| formula | symmetry | method | average linear CTE at room temperature (r2SCAN) [10⁻⁶/K] |
|---|---|---|---|
| TaGa12Au3S16 | P21/m, No. 11 | ML-r2SCAN+rVV10, quasi-harmonic to first order | 8.8 |